{"formula": "cubic Bi4GeS8", "sg": "F-43m, no. 216", "xc": "ML-r2SCAN", "remark": "without LO-TO splitting", "highest Γ-point phonon frequency [cm⁻¹]": 341}
{"formula": "CaWNF5", "sg": "P21", "xc": "ML-HSE06", "remark": "without LO-TO splitting", "highest Γ-point phonon frequency [cm⁻¹]": 1091}